| Crystal | Symmetry | Theory | Bare plasma frequency ωpl [eV] |
|---|---|---|---|
| Pd3Pt4Bi | I4/mmm | ML-r²SCAN | 3.55 |
| La5Y3Ti3In6P9Ir12 | I4/mmm | ML-r²SCAN | 2.49 |
| Ba2IrIn6 | P-3m1 | ML-r²SCAN | 3.34 |
| Y3Rh2Cu | P4/mmm | ML-r²SCAN | 4.71 |
| SrMgAg2Ge | P-1 | ML-r²SCAN | 3.21 |
| La18Zn15PdPt2 | Pmmm | ML-r²SCAN | 2.55 |
| Y3Rh2Au3 | P-62m | ML-r²SCAN | 3.84 |
| Ti5CoGa4 | P4/mmm | ML-r²SCAN | 3.33 |